Machine-learning estimates, not calculations

{"formula": "MoO2(001) (P4_2/mnm)/BaNb7O9(001) (P4/mmm) interface", "xc": "estimated r2SCAN+rVV10", "work per unit area to separate the interface into two free surfaces [J/m2]": 1.49}